ML-r2SCAN predicts that a (0001) slab of trigonal Zr<sub>6</sub>NaC<sub>3</sub>O<sub>6</sub> [P-31m, No. 162] has an electron work function of 1.79 eV.